Rough figures, taken from calculations and perturbed at random.

If approximate r²SCAN (VASP, relaxed) is used for the S_Ge defect at film site 2 of Ge/a-Ni₀.₅₀Ge₀.₅₀ interface sample 3 (coordination environment: 2 Ni, 3 Ge), the resulting dopant segregation energy referenced to the bulk is -1.7 eV.
This section concerns the 2D heterostructure SnS₂/BiTeBr, whose conduction-band edge of SnS₂ above that of BiTeBr in approximate r²SCAN+rVV10 with HSE06 band edges is about 0.10 eV.
Using approximate DFT-r2SCAN, we find that the barrier to long-range migration in three dimensions for Ti migration by the interstitial mechanism in ZnTe (F-43m, zinc-blende, charge +2, unpaired electrons: 2) is about 0.93 eV.
The approximate DFT-HSE06 functional places the metastable (+1/+2) CTL below the CBM for Ge at the Y position complexed with Hf at the Y position in cubic Y₂O₃ (#206) at 1.92 eV.
The approximate DFT-r2SCAN value of the GB segregation free energy for the Mo(Nb) alloy at 500 K is about -0.34 eV.
The electron barrier height obtained with approximate r²SCAN with HSE06 band edges for ScIr on N-terminated diamond(111) (remark: this method failed its lab check) is about 2.1 eV.
What does approximate r²SCAN+rVV10 give for the work of separation (WoS) of CuZn(110) on LiYF4(112) (scheelite structure) (remark: this method failed a lab check: a work of adhesion's change between two substrates)? 0.5 J/m^2.
The predicted electron barrier height shift for P_Si at the a-Ti₀.₅₀Si₀.₅₀/Si contact (plane 5, site 1, 4 Si neighbours, sample 3), using approximate r²SCAN (VASP, relaxed, k points: 4), is about -0.41 eV.
With exchange and correlation described by approximate DFT-r2SCAN, the grain boundary segregation energy per defect for the Co Σ5(210) grain boundary with S at interstitial site 1 is -1.83 eV.
For a film of BaPd(010) on Bi₂Te₃(0001) (remark: this method failed a lab check: work of separation), we find the approximate r²SCAN+rVV10 work of interfacial separation to be 0.91 J/m^2.
The approximate DFT-HSE06 number for the segregation energy from bulk GaN of Cl as an interstitial at the interface of In0.25Ga0.75N on GaN(0001) (2.85×10¹⁴ per cm²) is -1.1 eV.
If you need the conduction-band edge of Sb₂Te₃ above that of ZnSb for R-3m Sb2Te3(0001) on Pbca ZnSb(001), approximate r²SCAN+rVV10 with HSE06 band edges gives about -0.6 eV.
For Cl interstitial migration in tetragonal SrTiO₃ (#140, tetragonal, q=-1), the barrier to long-range migration in three dimensions expected from approximate DFT-HSE06 is about 1.39 eV.
Turning to C at the O position complexed with F at the O position in monoclinic ZrO₂, the approximate DFT-HSE06 metastable (+2/+3) CTL below the CBM amounts to 2.93 eV.
The table lists the approximate DFT-r2SCAN segregation energy from bulk Si₀.₇₅Ge₀.₂₅ for substitutional Tl on Ge or Si sites at the Si₀.₇₅Ge₀.₂₅/Si(110) interface (0.6×10¹⁴ cm⁻²) (remark: the alloy is an ordered stand-in) as -0.02 eV.
The approximate r²SCAN+rVV10 with HSE06 band edges functional places the conduction-band edge of Bi₂Te₂S above that of SnS₂ for the 2D heterostructure Bi₂Te₂S/SnS₂ at 0.32 eV.
